Properties predicted by machine learning for real and hypothetical materials (not first-principles results)

Calculations on a (010) slab of B4ErTe [Pbam] with ML-DFT-r2SCAN yield a surface energy of 0.58 J/m².